These calculated values have been blurred a little, so none is exact

{"formula": "monoclinic HfO₂", "case": "Y_Hf-Lu_Hf associate", "xc": "approximate HSE06", "binding energy (positive if they attract) (between neutral defects) [eV]": 0.72}